| Crystal | Symmetry | Case | Theory | Remark | Result |
|---|---|---|---|---|---|
| Mg2SnSiP4 | I-4, No. 82 | point defect v_P | ML-r2SCAN with HSE06 band edges | further charges may be stable | E(1+/0) - E_VBM 1.2 eV |
| Be2Ge2SbP3 | C2, No. 5 | point defect P_Sb, growth conditions giving the lowest defect formation energy | ML-r2SCAN with HSE06 band edges | further charges may be stable | formation energy ΔE_f with the Fermi level at the center of the bandgap -0.1 eV |